# Approximate values from a learned model for known or invented materials

With ML-r2SCAN+rVV10, we obtain for a-In-La-O (cation ratio In:La = 81:19) (remark: a learned potential made the glass) a gravimetric density of 6.72 g/cm^3. With ML-r2SCAN+rVV10, we obtain for a-SiZrON (26.9 at.% Si, 9.5 at.% Zr, 45.2 at.% O and 18.4 at.% N) (remark: a learned potential made the glass) a gravimetric density of 3.31 g/cm^3.